Task: estimate the ML-DFT (r2SCAN) result for the (10-10) surface of Mg2ZnAs2 (P63mc).
Answer: VBM depth below vacuum 4.26 eV

Q: What does ML-DFT (r2SCAN) give for the trigonal Pb$_{2}$Ca$_{4}$Se$_{9}$(10$\bar{1}$1) surface (P$\bar{3}$c1)?
A: The VBM depth below vacuum is 5.02 eV.

Task: estimate the ML-DFT (r2SCAN) result for the tetragonal PbCdF$_{4}$(1 0 0) surface (I4/mcm).
Answer: VBM depth below vacuum 7.39 eV

Q: What does ML-r2SCAN+U+rVV10 give for the monoclinic MoLa$_{3}$O$_{6}$(1 0 $\bar{1}$) surface (P2$_{1}$/c)?
A: The VBM depth below vacuum is 3.61 eV.

Task: estimate the ML-r2SCAN+rVV10 result for the trigonal CdBaO$_{2}$(10$\bar{1}$2) surface (P3$_{1}$21).
Answer: VBM depth below vacuum 4.16 eV

Q: What does ML-r2SCAN+U give for the tetragonal MoCuO$_{4}$(1 0 1) surface (P4$_{2}$/m)?
A: The VBM depth below vacuum is 7.79 eV.

Task: estimate the ML-r2SCAN+U result for the monoclinic BaV$_{2}$O$_{6}$H(0 1 0) surface (Pm).
Answer: VBM depth below vacuum 4.77 eV

Q: What does ML-DFT (r2SCAN) give for the triclinic Zn$_{2}$Be$_{3}$MgLu$_{4}$Y$_{2}$O$_{15}$(0 1 $\bar{1}$) surface (P1)?
A: The VBM depth below vacuum is 5.49 eV.

Q: What does ML-r2SCAN+rVV10 give for the (111) surface of NaK4Al5Se10 (I4/mcm)?
A: The VBM depth below vacuum is 4.88 eV.

Task: estimate the ML-r2SCAN+U result for the monoclinic AlRbFrSb$_{4}$(1 0 $\bar{2}$) surface (Pm).
Answer: VBM depth below vacuum 3.40 eV

Task: estimate the ML-DFT (r2SCAN) result for the rhombohedral ZnSiO$_{3}$(0001) surface (R$\bar{3}$).
Answer: VBM depth below vacuum 6.10 eV

Task: estimate the ML-r2SCAN+rVV10 result for the hexagonal WS$_{2}$(10$\bar{1}$2) surface (P6$_{3}$/mmc).
Answer: VBM depth below vacuum 5.35 eV

Q: What does ML-DFT (r2SCAN) give for the hexagonal RhLaO$_{3}$(0001) surface (P6$_{3}$/mmc)?
A: The VBM depth below vacuum is 3.96 eV.

Task: estimate the ML-DFT (r2SCAN) result for the (110) surface of GaPSe4 (I-4).
Answer: VBM depth below vacuum 5.96 eV

Task: estimate the ML-DFT (r2SCAN) result for the cubic Al$_{3}$Na$_{4}$Ge$_{3}$HO$_{12}$(1 1 0) surface (P$\bar{4}$3n).
Answer: VBM depth below vacuum 5.38 eV

Q: What does ML-DFT (r2SCAN) give for the (110) surface of BeF2 (Ia-3d)?
A: The VBM depth below vacuum is 10.06 eV.

Task: estimate the ML-DFT-PBEsol result for the monoclinic CaGeO$_{3}$(1 0 0) surface (C2/m).
Answer: VBM depth below vacuum 6.56 eV

Task: estimate the ML-r2SCAN+rVV10 result for the (0001) surface of Lu2S3 (R-3m).
Answer: VBM depth below vacuum 7.32 eV

Q: What does ML-DFT (r2SCAN) give for the tetragonal Cs$_{4}$UO$_{10}$P$_{2}$(1 0 0) surface (P4$_{2}$/nmc)?
A: The VBM depth below vacuum is 4.90 eV.

Task: estimate the ML-r2SCAN+rVV10 result for a (110) slab of Nd3InSe6 (Cmc21) (remark: 4f levels left out).
Answer: VBM depth below vacuum 5.38 eV

Task: estimate the ML-DFT (r2SCAN) result for the (10-14) surface of HoAlO3 (R-3c) (remark: 4f levels left out).
Answer: VBM depth below vacuum 6.81 eV

Task: estimate the ML-r2SCAN+rVV10 result for the (01-1) surface of NaP15 (P-1).
Answer: VBM depth below vacuum 5.21 eV

Task: estimate the ML-DFT (r2SCAN) result for the orthorhombic ThCu$_{2}$Cs$_{2}$Te$_{4}$(0 1 1) surface (Pbam).
Answer: VBM depth below vacuum 3.87 eV

Q: What does ML-DFT (r2SCAN) give for the trigonal Zn$_{7}$RaO$_{8}$(11$\bar{2}$0) surface (P3m1)?
A: The VBM depth below vacuum is 5.22 eV.

Q: What does ML-r2SCAN+rVV10 give for the monoclinic Ga$_{4}$Na$_{3}$KTe$_{8}$(1 0 $\bar{1}$) surface (P2$_{1}$)?
A: The VBM depth below vacuum is 4.88 eV.

Q: What does ML-DFT (r2SCAN) give for the (105) surface of Na8TiO6 (I-4)?
A: The VBM depth below vacuum is 3.09 eV.

Q: What does ML-r2SCAN+rVV10 give for the orthorhombic SnAgBr$_{3}$(0 1 0) surface (Cmcm)?
A: The VBM depth below vacuum is 5.90 eV.

Q: What does ML-r2SCAN+rVV10 give for the (011) surface of SbPSe4 (P-1)?
A: The VBM depth below vacuum is 5.79 eV.

Q: What does ML-r2SCAN+rVV10 give for the (100) surface of Bi2Ge2Se5 (Pnma)?
A: The VBM depth below vacuum is 5.21 eV.

Task: estimate the ML-DFT (r2SCAN) result for the tetragonal Ti$_{3}$Hf$_{4}$Pb$_{8}$SiO$_{24}$(1 0 0) surface (I4mm).
Answer: VBM depth below vacuum 5.49 eV

Task: estimate the ML-DFT (r2SCAN) result for the monoclinic ReLi$_{3}$Na$_{2}$P$_{4}$(0 1 0) surface (C2/c).
Answer: VBM depth below vacuum 3.81 eV

Q: What does ML-r2SCAN+rVV10 give for the orthorhombic SnICl(1 1 2) surface (Pnma)?
A: The VBM depth below vacuum is 6.37 eV.